A fitted model's guesses for real and hypothetical materials (not simulated directly)

HfSb6SiTe12 (P3m1, #156) was studied in ML-r2SCAN + spin-orbit coupling, where its Eg (r2SCAN+SOC) equals 0.30 eV.
N5Sr4Tc (I4, #79) was studied in ML-r2SCAN + spin-orbit coupling, where its Eg (r2SCAN+SOC) equals 1.29 eV.
Within ML-r2SCAN + spin-orbit coupling, BBr2O3RbZn2 (R32, #155) is found to have an Eg (r2SCAN+SOC) of 4.24 eV.
Within ML-r2SCAN + spin-orbit coupling, CaKO4Ta (I4mm, #107) is found to have an Eg (r2SCAN+SOC) of 2.74 eV.
Within ML-r2SCAN + spin-orbit coupling, Cd2GaN4Ta (I-4, #82) is found to have an Eg (r2SCAN+SOC) of 1.66 eV.
Within ML-r2SCAN + spin-orbit coupling, Se4SnY2 (Cmcm, #63) is found to have an Eg (r2SCAN+SOC) of 1.22 eV.
F2H21IrP13 (P-1, #2) was studied in ML-r2SCAN + spin-orbit coupling, where its Eg (r2SCAN+SOC) equals 1.46 eV.
Within ML-r2SCAN + spin-orbit coupling, MgO30Ti12Zn5 (Pm, #6) is found to have an Eg (r2SCAN+SOC) of 2.95 eV.
C9H11Cu2N15 (P-1, #2) was studied in ML-r2SCAN + spin-orbit coupling, where its Eg (r2SCAN+SOC) equals 1.23 eV.
H13NO5S16 (P-1, #2) was studied in ML-r2SCAN + spin-orbit coupling, where its Eg (r2SCAN+SOC) equals 2.76 eV.
I10Lu6Pt (P-1, #2) was studied in ML-r2SCAN + spin-orbit coupling, where its Eg (r2SCAN+SOC) equals 0.63 eV.
CsSc3O5 (Pmmm) was studied in ML-r2SCAN + spin-orbit coupling, where its Eg (r2SCAN+SOC) equals 4.05 eV.
Within ML-r2SCAN + spin-orbit coupling, C5H13Br3N2Zn (P2_1, #4) is found to have an Eg (r2SCAN+SOC) of 4.84 eV.
GeSe5Sr4 (I4, #79) was studied in ML-r2SCAN + spin-orbit coupling, where its Eg (r2SCAN+SOC) equals 2.49 eV.
Ag8As16K35Li5 (Im-3, #204) was studied in ML-r2SCAN + spin-orbit coupling, where its Eg (r2SCAN+SOC) equals 1.04 eV.
AgS3ScSr (Cmcm, #63) was studied in ML-r2SCAN + spin-orbit coupling, where its Eg (r2SCAN+SOC) equals 1.56 eV.
Within ML-r2SCAN + spin-orbit coupling, Al6MoO16Sr4 (I-43m, #217) is found to have an Eg (r2SCAN+SOC) of 3.96 eV.
Within ML-r2SCAN + spin-orbit coupling, CeOS (P2_1/m, #11) is found to have an Eg (r2SCAN+SOC) of 0.53 eV.
Br6Cs3LiRb2 (C2/m, #12) was studied in ML-r2SCAN + spin-orbit coupling, where its Eg (r2SCAN+SOC) equals 4.73 eV.
Within ML-r2SCAN + spin-orbit coupling, F3H8LiN4OSi10 (P-1, #2) is found to have an Eg (r2SCAN+SOC) of 3.06 eV.
AgBiO8Se2 (R-3, #148) was studied in ML-r2SCAN + spin-orbit coupling, where its Eg (r2SCAN+SOC) equals 2.56 eV.
H6PRuSr (P3m1, #156) was studied in ML-r2SCAN + spin-orbit coupling, where its Eg (r2SCAN+SOC) equals 0.79 eV.
Within ML-r2SCAN + spin-orbit coupling, NpRb3S12V2 (Cmmm, #65) is found to have an Eg (r2SCAN+SOC) of 0.85 eV.
Within ML-r2SCAN + spin-orbit coupling, Ca4ClNSe2 (I4/mmm, #139) is found to have an Eg (r2SCAN+SOC) of 2.12 eV.